These calculated values have been blurred a little, so none is exact

wurtzite GaN [P63mc], extra Li atom between lattice sites in the first coordination shell of the Be-on-Ga substitution | approximate HSE06 | binding energy of the 0 complex: 1.14 eV
HfSiO4 [I41/amd], mobile interstitial La with charge +3, zircon-type | approximate r2SCAN | kinetic barrier to long-range diffusion (along [0 0 1]): 1.91 eV
beta-Ga2O3, Ti_Ga-O_i pair | approximate HSE06 | energy of the +2/+1 transition above the valence band top: 0.59 eV
wurtzite ZnO, F substituting for O and one Cl atom in place of a host O atom on neighbouring sites | approximate HSE06 | complex binding energy with E_F at mid-gap: -0.77 eV
quartz (SiO2) [P3221], Ge-on-Si substitution next to an interstitial F atom | approximate HSE06 (remark: Ge_Si–F_i can rearrange into a lower defect; F_i can rearrange into a lower defect) | neutral-state association energy: -0.03 eV
ZB InP, Se on the P sublattice next to the Be_In substitutional defect | approximate HSE06 | binding energy with pair and constituents neutral: 1.92 eV
alpha-Al2O3, C on O's site next to Si on Al's site | approximate HSE06 | binding energy of the complex formed via C_O(+1) + Si_Al(+1) → C_O–Si_Al(+2): 0.06 eV
Hf0.5Zr0.5O2 in hafnia's polar orthorhombic form, with Hf and Zr in alternate (001) planes, F on O's site next to N on O's site | approximate HSE06 | binding energy of the neutral pair: 4.19 eV
ferroelectric orthorhombic HfO2, Al substituting for Hf directly beside Si substituting for Hf | approximate HSE06 (remark: the host may rearrange around Al_Hf–Si_Hf(+1)) | binding energy (attraction positive) for Al_Hf(0) + Si_Hf(+1) → Al_Hf–Si_Hf(+1): 0.55 eV
zinc-blende GaAs, 1NN complex of substitutional In on the Ga site with Te on the As sublattice | approximate HSE06 | binding energy when E_F lies at mid-gap: 0.3 eV
Si3N4 [P63/m], Mn_i in charge state +2, β-phase, unpaired electrons: 5 | approximate r2SCAN | migration barrier (along [0 0 1]): 0.28 eV
diamond, substitutional N on the C site with Ge at a site normally held by C as its nearest neighbour | approximate HSE06 | pair binding energy (Ge_C(0) + N_C(0) → Ge_C–N_C(0)): 0.75 eV
rutile TiO2 [P42/mnm], Al on Ti's site | approximate HSE06 (remark: sensitive to the host's soft mode) | thermodynamic charge transition level (0/-1) from the valence band: 0.34 eV
monoclinic ZrO2 [P21/c], Ca_Zr-Ca_Zr pair | approximate HSE06 (remark: the host may rearrange around Ca_Zr–Ca_Zr(+1); a lower state of Ca_Zr–Ca_Zr(+1) may be missing; the host may rearrange around Ca_Zr–Ca_Zr(0)) | thermodynamic +1/0 level above the valence band: 0.6 eV
rutile SnO2, complex of an In_Sn substitution and indium in place of one tin atom | approximate HSE06 | ε(-1/-2) above the valence band maximum: 1.47 eV
α-SnO, vacancy left by a missing O atom with substitutional Na on the Sn site as its nearest neighbour | approximate HSE06 | E_B (neutral): 0.67 eV